Neural-network predictions.

1. Pd7AuBi2P2 (Cmm2): ML-r²SCAN abs. cross section per particle volume (small sphere in water, 700–1350 nm) 4.45 μm²/μm³
2. tetragonal Y-V-Zn compound Y3V2Zn (P4/mmm, No. 123): ML-r²SCAN abs. cross section per particle volume (small sphere in water, 700–1350 nm) 5.68 μm²/μm³
3. La6Ni2Rh (P-31m): ML-r2SCAN+rVV10 abs. cross section per particle volume (small sphere in water, 700–1350 nm) 5.35 μm²/μm³
4. trigonal Ba-Rh-Pd-Au compound Ba6RhPdAu2 (P-3m1, No. 164): ML-r²SCAN abs. cross section per particle volume (small sphere in water, 700–1350 nm) 9.4 μm²/μm³
5. rhombohedral Tl-Ga-Pt compound TlGaPt2 (R3, No. 146): ML-r²SCAN abs. cross section per particle volume (small sphere in water, 700–1350 nm) 4.21 μm²/μm³
6. orthorhombic Re-Rh-Ni compound Re4RhNi3 (Pmmm, No. 47): ML-r²SCAN abs. cross section per particle volume (small sphere in water, 700–1350 nm) 2.70 μm²/μm³
7. tetragonal Ti-Mn-Co compound Ti5Mn4Co (P4/mmm, No. 123): ML-r²SCAN abs. cross section per particle volume (small sphere in water, 700–1350 nm) 5.51 μm²/μm³
8. cubic Ag3Ge8Pt3 (P-43n, No. 218): ML-r²SCAN abs. cross section per particle volume (small sphere in water, 700–1350 nm) 3.82 μm²/μm³
9. monoclinic Mo-Mg compound Mo5Mg (C2/m, No. 12): ML-r²SCAN abs. cross section per particle volume (small sphere in water, 700–1350 nm) 3.16 μm²/μm³
10. rhombohedral Sc-Ir-Sn compound Sc2Ir3Sn (R-3m, No. 166): ML-r²SCAN abs. cross section per particle volume (small sphere in water, 700–1350 nm) 4.28 μm²/μm³
11. Sc4Ga3TePd2Pt2 (I-4m2): ML-r²SCAN abs. cross section per particle volume (small sphere in water, 700–1350 nm) 5.07 μm²/μm³
12. hexagonal Mg-Rh-Au-Sc compound Mg3RhAu2Sc3 (P-62m, No. 189): ML-r²SCAN abs. cross section per particle volume (small sphere in water, 700–1350 nm) 5.30 μm²/μm³
13. tetragonal Y3TeIr4 (P4/mmm, No. 123): ML-r²SCAN abs. cross section per particle volume (small sphere in water, 700–1350 nm) 4.95 μm²/μm³
14. orthorhombic La-Al compound La4Al (Imma, No. 74): ML-r²SCAN abs. cross section per particle volume (small sphere in water, 700–1350 nm) 3.31 μm²/μm³
15. tetragonal Ni-Pd-V compound NiPd2V4 (I4/mmm, No. 139): ML-r²SCAN abs. cross section per particle volume (small sphere in water, 700–1350 nm) 3.72 μm²/μm³
16. hexagonal Ta-Cr-Cu compound Ta2Cr3Cu (P63/mmc, No. 194): ML-r²SCAN abs. cross section per particle volume (small sphere in water, 700–1350 nm) 3.46 μm²/μm³